Output of a DFT surrogate for materials that may not exist (not simulated directly).

| Crystal | Space group | System | Functional | Diffusion energy barrier [eV] |
|---|---|---|---|---|
| CsThSe2F | P21/m | F vacancy diffusion, ion charge: -1, path: the easiest | ML-r2SCAN+rVV10 on a learned potential's paths | 0.90 |